Learned estimates of DFT results for known or invented materials.

ML-r²SCAN run on orthorhombic Tb-Cu-Al compound Tb18CuAl5 in Fmmm, pair of Al_Tb and Tb_Al antisite defects, charge: 0 finished: energy to exchange two nearby atoms = 0.93 eV
ML-r²SCAN run on hexagonal CoNb3Se6 (cobalt niobium selenide) in P6322, pair of Nb_Co and Co_Nb antisite defects, charge: 0 finished: energy to exchange two nearby atoms = 1.87 eV
ML-r²SCAN run on triclinic S4At2O15 in P1, pair of At_S and S_At antisite defects, charge: 0 finished: energy to exchange two nearby atoms = 2.98 eV
ML-r²SCAN run on cubic Sc-Cu-In compound ScCu4In in F-43m, pair of Cu_In and In_Cu antisite defects, charge: 0 finished: energy to exchange two nearby atoms = 1.27 eV
ML-r²SCAN run on orthorhombic ZnBaGe2N4 in Pna21, pair of Ge_Zn and Zn_Ge antisite defects, charge: 0 finished: energy to exchange two nearby atoms = 1.62 eV
ML-r²SCAN run on triclinic Na5Ir4O12 (sodium iridium oxide) in P-1, pair of Na_Ir and Ir_Na antisite defects, charge: 0 finished: energy to exchange two nearby atoms = 2.66 eV
ML-r²SCAN run on tetragonal Sc-Hf-Ag compound Sc3HfAg2 in P4/mmm, pair of Ag_Hf and Hf_Ag antisite defects, charge: 0 finished: energy to exchange two nearby atoms = 0.69 eV
ML-r²SCAN run on orthorhombic Bi2SnO5 (bismuth tin oxide) in Cmc21, pair of Bi_Sn and Sn_Bi antisite defects, charge: 0 finished: energy to exchange two nearby atoms = 1.26 eV
ML-r2SCAN+rVV10 run on monoclinic Na3Dy2YTe6 (sodium dysprosium yttrium telluride) in C2/m, pair of Dy_Y and Y_Dy antisite defects, charge: 0 finished: energy to exchange two nearby atoms = -0.03 eV
ML-r2SCAN+U run on monoclinic CuMgCoO3 (copper magnesium cobalt oxide) in Cm, pair of Co_Mg and Mg_Co antisite defects, charge: 0 finished: energy to exchange two nearby atoms = -0.05 eV
ML-r²SCAN run on tetragonal Ti2Sc2GeSi in P4mm, pair of Ge_Si and Si_Ge antisite defects, charge: 0 finished: energy to exchange two nearby atoms = 0.01 eV
ML-r²SCAN run on Cs6Na9Cd4Hg6 in I4/mcm, Hg and Na on each other's sites, charge: 0 finished: energy to exchange two nearby atoms = 0.12 eV
ML-r2SCAN+U run on NiIrF6 in R-3, Ni and F on each other's sites, charge: 0 finished: energy to exchange two nearby atoms = 4.75 eV
ML-r²SCAN run on hexagonal AlZr3N2 (aluminum zirconium nitride) in P63/mmc, pair of Al_Zr and Zr_Al antisite defects, charge: 0 finished: energy to exchange two nearby atoms = 2.62 eV
ML-r²SCAN run on cubic ZnTe2 (zinc telluride) in Pa-3, pair of Te_Zn and Zn_Te antisite defects, charge: 0 finished: energy to exchange two nearby atoms = 2.45 eV
ML-r²SCAN run on Mg3Zn2Ga4 in C2/m, Ga and Mg on each other's sites, charge: 0 finished: energy to exchange two nearby atoms = 0.59 eV
ML-r²SCAN run on SbTaO4 in I41md, Sb and Ta on each other's sites, charge: 0 finished: energy to exchange two nearby atoms = 1.02 eV
ML-r²SCAN run on cubic ZrOSe in P213, pair of O_Se and Se_O antisite defects, charge: 0 finished: energy to exchange two nearby atoms = 3.31 eV
ML-r²SCAN run on orthorhombic Ni-Al compound Ni3Al7 in C2221, pair of Ni_Al and Al_Ni antisite defects, charge: 0 finished: energy to exchange two nearby atoms = 1.89 eV
ML-r²SCAN run on monoclinic Sr3Ni10P3Ir8Pd3 in P2/m, pair of Sr_Pd and Pd_Sr antisite defects, charge: 0 finished: energy to exchange two nearby atoms = 2.63 eV
ML-r²SCAN run on orthorhombic Ca-La-Ir compound CaLa3Ir2 in Ibam, pair of Ir_La and La_Ir antisite defects, charge: 0 finished: energy to exchange two nearby atoms = 4.34 eV
ML-r2SCAN+rVV10 run on tetragonal SnSe2 (tin selenide) in I4/mcm, pair of Sn_Se and Se_Sn antisite defects, charge: 0 finished: energy to exchange two nearby atoms = 2.01 eV
ML-r²SCAN run on orthorhombic NiGe2 (nickel germanide) in Cmce, pair of Ge_Ni and Ni_Ge antisite defects, charge: 0 finished: energy to exchange two nearby atoms = 1.68 eV
ML-r²SCAN run on monoclinic MgAu2F8 (magnesium gold fluoride) in P21/c, pair of Au_Mg and Mg_Au antisite defects, charge: 0 finished: energy to exchange two nearby atoms = 2.15 eV